Within ML-r2SCAN+rVV10, C9H24In2N2 [P2/c] is found to have an effective hole mass of 5 m_0.
Within ML-r2SCAN+rVV10, Rb₃Te₈HSe [P3m1] is found to have an effective hole mass of 0.6 m_0.
Within ML-r²SCAN, SnTi₈Ge₃N₁₆ [Pbam] is found to have an effective hole mass of 1.0 m_0.
Within ML-r²SCAN, Ca2Ta4AlO13 [P-1] is found to have an effective hole mass of 6 m_0.
C12H12N2O4S2 [C2/c] was studied in ML-r2SCAN+rVV10, where its effective hole mass equals 6 m_0.
Within ML-r²SCAN, Li16HfTi7O24 [C2/c] is found to have an effective hole mass of 3.0 m_0.
KF₂ (potassium fluoride) [Immm] was studied in ML-r²SCAN, where its effective hole mass equals 6 m_0.
Bi₄SnTe₇ (bismuth tin telluride) [P-3m1] was studied in ML-r2SCAN+rVV10, where its effective hole mass equals 0.30 m_0.
KCs₂C₂O₃ [C2/m] was studied in ML-r2SCAN+rVV10, where its effective hole mass equals 6 m_0.
Within ML-r2SCAN+U, Na₂ZrCl₄ (sodium zirconium chloride) [Cmmm] is found to have an effective hole mass of 3 m_0.
V2Au3S11O2F5 [R-3] was studied in ML-r2SCAN+U+rVV10, where its effective hole mass equals 3.2 m_0.
Fe₂₁Te₂Se₄I₁₀Br₂₀ [P1] was studied in ML-r2SCAN+rVV10, where its effective hole mass equals 11 m_0.